Machine-learning estimates, not calculations

Co2B(110)/Fe(110) | estimated r2SCAN+rVV10 | ideal work of separation (W_sep): 4.8 J/m²